Calculated results with some random noise added

When Co_int with charge +1 in bulk 2H-WS2 (unpaired electrons: 2) is calculated with approximate HSE06, the migration barrier (within the (0 0 1) plane) is 0.69 eV.
When the K interstitial in charge state +1 in SnO (tetragonal) is calculated with approximate r2SCAN, the kinetic barrier to long-range diffusion (within the (0 0 1) plane) is 0.68 eV.
We ran approximate r2SCAN on interstitial W diffusion in Al2O3 (R-3c) (corundum, charge +2, unpaired electrons: 2) (remark: 1 of the search's elastic bands or relaxations gave no result, which could hide a lower path) and found that its diffusion barrier (along [0 0 1]) is 3.88 eV.
When B on interstitial sites in charge state -1 in BeO (wurtzite) is calculated with approximate r2SCAN, the kinetic barrier to long-range diffusion (within the (0 0 1) plane) is 0.84 eV.
We ran approximate r2SCAN on diffusing Hf interstitials with charge +2 in zinc-blende BAs and found that its migration barrier (in all three dimensions) is 2.57 eV.